Properties predicted by machine learning for real and hypothetical materials (not simulated directly).

crystal	theory	remark	electron barrier [eV]
a-ErPO4 on top of SiGe3	ML-r²SCAN with hybrid band edges	a learned potential made the glass; this method failed a lab check; 4f levels left out	3.69
a-Ga0.6Y0.4O1.29N0.14 on top of GaN	ML-r²SCAN with hybrid band edges	a learned potential made the glass; this method failed a lab check	0.82